# Estimates from a network trained on simulations for possibly hypothetical materials (not first-principles results)

When trigonal LaYO2(ZrN2) (P3m1, no. 156) is calculated with ML-DFT-r2SCAN, the static k value is 39.
When tetragonal Np2O2BrCl (P4mm, no. 99) is calculated with ML-DFT-r2SCAN, the static k value is 17.
We ran ML-r2SCANh on tetragonal MgZr2MnTe2O12 (P4mm, no. 99) and found that its static k value is 16.
When trigonal Al2WO6 (P-3, no. 147) is calculated with ML-DFT-r2SCAN, the static k value is 22.
We ran ML-r2SCAN and r2SCAN+rVV10 on tetragonal Mg4Cd4Se3S5 (P-4m2, no. 115) and found that its static k value is 8.
When triclinic Mg2In4Se3S5 (P-1, no. 2) is calculated with ML-r2SCAN and r2SCAN+rVV10, the static k value is 14.
When tetragonal Ba3Mg2Si2N6 (P4/m, no. 83) is calculated with ML-DFT-r2SCAN, the static k value is 17.
When trigonal MnAuF9 (P-3, no. 147) is calculated with ML-r2SCAN and r2SCAN+rVV10, the static k value is 5.0.
When tetragonal CuIn3P2Se2 (P-4m2, no. 115) is calculated with ML-r2SCAN and r2SCAN+rVV10, the static k value is 13.
We ran ML-DFT-r2SCAN on monoclinic NaGaCr2O8 (C2/m, no. 12) and found that its static k value is 8.
We ran ML-r2SCAN+U on trigonal ScGdTeO6 (P312, no. 149) and found that its static k value is 15.
When orthorhombic Tm2TiO5 (Cmcm, no. 63) is calculated with ML-DFT-r2SCAN, the static k value is 17.
We ran ML-r2SCAN0 on Mo2O6·H2O (Cm) and found that its static k value is 11.
We ran ML-DFT-r2SCAN on monoclinic Cu2V2O7 (P21/c, no. 14) and found that its static k value is 10.
When trigonal AgYTe2 (P-3m1, no. 164) is calculated with ML-r2SCAN and r2SCAN+rVV10, the static k value is 20.
When triclinic Na2OsF7 (P-1, no. 2) is calculated with ML-DFT-r2SCAN, the static k value is 5.5.
We ran ML-r2SCANh on monoclinic Hf4Ti4SiPd3O24 (P21/m, no. 11) and found that its static k value is 25.
We ran ML-DFT-r2SCAN on cubic LiClO3 (P213, no. 198) and found that its static k value is 5.7.
We ran ML-DFT-r2SCAN on trigonal Sr3Co3Sn2NbO14 (P321, no. 150) and found that its static k value is 19.
When BeZnTe2 (Pmn21) is calculated with ML-r2SCAN and r2SCAN+rVV10, the static k value is 9.
When triclinic Li8Al16Nb5V3N32 (P1, no. 1) is calculated with ML-DFT-r2SCAN, the static k value is 12.
We ran ML-DFT-r2SCAN on cubic Li6NI3 (Fm-3m, no. 225) and found that its static k value is 9.
We ran ML-r2SCAN+U and HSE06 on triclinic ZnTi3O8 (P-1, no. 2) and found that its static k value is 24.
When K5Mo2AsW2O16 (P-1) is calculated with ML-DFT-r2SCAN, the static k value is 9.